- NaBeN in P21/c, No. 14, for T = 300 K: ML-r2SCAN meta-GGA frequency below which heat is carried (90%) 474 cm-1
- LiTaWO6 in R3, No. 146, for T = 300 K: ML-r2SCAN meta-GGA frequency below which heat is carried (90%) 205 cm-1
- K2Mn3(HAsO3)4 in R-3m, at 300 K: ML-r²SCAN+U frequency below which heat is carried (90%) 144 cm-1
- Sm2CoRhO6 in Pbca, No. 61, for T = 300 K: ML-r2SCAN meta-GGA frequency below which heat is carried (90%) 169 cm-1
- SrSc6Sn2Se12 in I-4, No. 82, for T = 300 K: ML-r²SCAN+rVV10 frequency below which heat is carried (90%) 141 cm-1
- CaMgZnF6 in P-31c, No. 163, for T = 300 K: ML-r2SCAN meta-GGA frequency below which heat is carried (90%) 181 cm-1
- BaLa2Se4 in I-42d, No. 122, for T = 300 K: ML-r²SCAN+rVV10 frequency below which heat is carried (90%) 114 cm-1
- TlNdTe2 in R-3m, No. 166, for T = 300 K: ML-r²SCAN+rVV10 frequency below which heat is carried (90%) 100 cm-1
- ScZrNbO6 in P42nm, No. 102, for T = 300 K: ML-r2SCAN meta-GGA frequency below which heat is carried (90%) 246 cm-1
- KBe2(BO3)F2 (KBBF) in R32, No. 155, for T = 300 K: ML-r2SCAN meta-GGA frequency below which heat is carried (90%) 576 cm-1
- RbLi7W4O16 in Fd-3m, No. 227, for T = 300 K: ML-r2SCAN meta-GGA frequency below which heat is carried (90%) 141 cm-1
- AuGaSiO5 in C2/m, No. 12, for T = 300 K: ML-r2SCAN meta-GGA frequency below which heat is carried (90%) 225 cm-1
- InMoO6 in C2/m, No. 12, for T = 300 K: ML-r2SCAN meta-GGA frequency below which heat is carried (90%) 191 cm-1
- Cu3PSe3S in Cm, at 300 K: ML-r2SCAN meta-GGA frequency below which heat is carried (90%) 60 cm-1
- C17H15BrO3 in P-1, at 300 K: ML-r2SCAN meta-GGA frequency below which heat is carried (90%) 123 cm-1
- BeMoO4 (beryllium molybdate) in Cmcm, No. 63, for T = 300 K: ML-r2SCAN meta-GGA frequency below which heat is carried (90%) 265 cm-1
- C10H8F3NO in P-1, No. 2, for T = 300 K: ML-r2SCAN meta-GGA frequency below which heat is carried (90%) 138 cm-1
- Na7HgIn9Se18 in P312, No. 149, for T = 300 K: ML-r²SCAN+rVV10 frequency below which heat is carried (90%) 89 cm-1
- Ba2Li2HfS5 in C2/m, No. 12, for T = 300 K: ML-r2SCAN meta-GGA frequency below which heat is carried (90%) 144 cm-1
- Na3Ca2PaO6 in I4/mmm, at 300 K: ML-r2SCAN meta-GGA frequency below which heat is carried (90%) 261 cm-1
- Ba2ZrGa2O7 in Pnma, at 300 K: ML-r2SCAN meta-GGA frequency below which heat is carried (90%) 157 cm-1
- LiErSe2 in R-3m, No. 166, for T = 300 K: ML-r²SCAN+rVV10 frequency below which heat is carried (90%) 123 cm-1
- CoScTeO6 in P42nm, No. 102, for T = 300 K: ML-r²SCAN+U frequency below which heat is carried (90%) 211 cm-1
- Lu2Po3 in R-3, No. 148, for T = 300 K: ML-r²SCAN+rVV10 frequency below which heat is carried (90%) 52 cm-1